Surrogate-model predictions

- wurtzite GaN in P63mc, hexagonal, Mg–Sr complex (Mg_Ga–Sr_Ga): estimated HSE06 complex binding energy (> 0 is attractive) for Mg_Ga′ + Sr_Ga′ -> (Mg_Ga-Sr_Ga)′′ -0.45 eV
- sapphire (Al2O3), As–H complex (As_O–H_i): ML-predicted HSE06 (remark: shallow levels aren't counted) (0/2−) level relative to the valence band maximum 6.5 eV